Estimates for ideal, clean interfaces

estimated r2SCAN+rVV10 run on AlAs(110) on an AlP(110) substrate finished: work of interfacial separation = 2.16 J m-2
estimated r2SCAN+rVV10 run on NiTe₂(0001) on a Ti₃O(0001) substrate finished: work of interfacial separation = 2.75 J m-2
estimated r2SCAN+rVV10 run on AlN(10-10) on a RbAlF₄(100) substrate finished: work of interfacial separation = 1.2 J m-2
estimated r2SCAN+rVV10 run on P63/mmc Mo2GaC(0001) on Fm-3m Li3Sb(111) (remark: this method failed a lab check: work of separation) finished: work of interfacial separation = 2 J m-2
estimated r2SCAN+rVV10 run on Pm-3m BaMoO3(100) on Fm-3m TbAs(100) finished: work of interfacial separation = 2.5 J m-2
estimated r2SCAN+rVV10 run on InGaO₃(0001) on a BaZnO₂(10-10) substrate finished: work of interfacial separation = 2.36 J m-2
estimated r2SCAN+rVV10 run on Re(10-11) on a Si(100) substrate (remark: this method failed a lab check: work of separation) finished: work of interfacial separation = 4.36 J m-2
estimated r2SCAN+rVV10 run on P-43m Cu3NbS4(100) on F-43m ZnS(100) finished: work of interfacial separation = 0.94 J m-2
estimated r2SCAN+rVV10 run on Pt(001) coating on C-ended Ti₃AlC(001) (remark: this method has passed no lab check, and failed one on pairs that react) finished: work of separation (WoS) = 4.78 J m-2
estimated r2SCAN+rVV10 run on LaRh(010) on a Cu₃TaS₄(110) substrate (remark: this method failed a lab check: work of separation) finished: work of interfacial separation = 1.43 J m-2
estimated r2SCAN+rVV10 run on P63/mcm Sc5Ge3(10-11) on P63/mmc Ru(0001) finished: work of interfacial separation = 3.39 J m-2
estimated r2SCAN+rVV10 run on Cu(110) on a NbAu₂(11-20) substrate finished: work of interfacial separation = 3.54 J m-2